Rough figures, taken from calculations and perturbed at random

{"compound": "HfO2", "space_group": "Pca21", "system": "C on O's site next to a vacancy of O", "method": "approximate HSE06", "equilibrium binding energy at the conduction band's bottom [eV]": -0.39}
{"compound": "wurtzite GaN", "system": "interstitial F next to interstitial F", "method": "approximate HSE06", "transition level above valence band (-1/-2) [eV]": 2.17}